Calculated results with some random noise added

At the approximate HSE06 hybrid DFT level, the (N_{O} + Hf_{Al}) complex in α-Al2O3 in R-3c, no. 167 shows a (2+/+) charge transition level above the VBM of 1.4 eV.
According to approximate HSE06 hybrid DFT, the (Mg_{Si} + B_{Si}) complex in 4H-SiC in P6_3mc, no. 186 (remark: B_Si–Mg_Si can rearrange into a lower defect) has a binding energy E_b ((B_{Si}–Mg_{Si})× from B_{Si}′ + Mg_{Si}•, energy cost of separating the pair) of 0.66 eV.
According to approximate HSE06 hybrid DFT, interstitial F in diamond cubic Si in Fd-3m has a (+/−) charge transition level above the VBM of 0.72 eV.
According to approximate HSE06 hybrid DFT, the (H_{i} + Y_{Hf}) complex in HfO2 in Pca2_1, no. 29 has a binding energy E_b (n-type limit, E_F = E_c, energy cost of separating the pair) of 0.17 eV.